Learned estimates of DFT results for possibly hypothetical materials (not calculations).

We ran ML-r²SCAN on CaSr9Ba2Po12 in Pm and found that its static dielectric constant is 12.
When Zr4SrN6 in C2/m is calculated with ML-HSE, the static dielectric constant is 48.
When IrBeSbSe2 in Pca2_1 is calculated with ML-r2SCAN and r2SCAN+rVV10, the static dielectric constant is 15.
We ran ML-r2SCAN+U, with HSE06's ε∞ on SrAlO3 in R-3 and found that its static dielectric constant is 11.
When AgGaS2 (silver gallium sulfide) in I-42d is calculated with ML-HSEsol, the static dielectric constant is 8.
We ran ML-r²SCAN on SrGeSeO6 in P-6c2 and found that its static dielectric constant is 9.
We ran ML-r2SCAN+rVV10 on MgCd3S4 in P-4m2 and found that its static dielectric constant is 8.
When CaGe4N4O3 in Cm is calculated with ML-r²SCAN, the static dielectric constant is 11.
When Cd2SSe in P-4m2 is calculated with ML-r²SCAN, the static dielectric constant is 10.
We ran ML-r2SCAN and r2SCAN+rVV10 on C11H15N3O2 in C2/c and found that its static dielectric constant is 3.9.
We ran ML-r2SCAN+rVV10 on ZnAg2SiS4 in I-42m and found that its static dielectric constant is 8.
We ran ML-r²SCAN on LiMgScP2 in I-4 and found that its static dielectric constant is 14.
When NiNa4O3 in Cc is calculated with ML-r2SCAN+U, with HSE06's ε∞, the static dielectric constant is 8.
We ran ML-r²SCAN on InTlTi5S6O6 in C2/m and found that its static dielectric constant is 46.
When CdHo4S7 in Cm is calculated with ML-r2SCAN and r2SCAN+rVV10, the static dielectric constant is 24.
When Sc6Te10Pb3Se6 in P2_1/c is calculated with ML-r2SCAN and r2SCAN+rVV10, the static dielectric constant is 33.
We ran ML-r²SCAN on Zn6Ca2Na6H4O13 in P2_1 and found that its static dielectric constant is 10.
We ran ML-r2SCAN+U, with HSE06's ε∞ on W2NiZnO8 in P2/c and found that its static dielectric constant is 15.
We ran ML-HSEsol on Li3AgS2 in Ibam and found that its static dielectric constant is 9.
We ran ML-r2SCAN+U and HSE06 on VMnCsF6 in Imma and found that its static dielectric constant is 8.
When WTiLiO4 in P4_122 is calculated with ML-r2SCAN+U and HSE06, the static dielectric constant is 16.
We ran ML-r2SCAN and r2SCAN+rVV10 on HfInNaTeSe6 in C2 and found that its static dielectric constant is 23.
We ran ML-r2SCAN and HSE06 on PdAg3YO4 in P1 and found that its static dielectric constant is 13.
We ran ML-r²SCAN on CuC2S2O6F6 (copper(II) triflate) in P-1 and found that its static dielectric constant is 3.9.